ML-r²SCAN+rVV10 with HSE06 band edges predicts that an O(P) center in P₄Sr₃ (space group Fdd2, no. 43) (remark: further charges may be stable) has a transition level above valence band (+1/0) of 0.5 eV.
ML-r2SCAN meta-GGA predicts that niobium oxynitride (NbON) (space group P2₁/m, no. 11) has a bulk modulus of 250 GPa.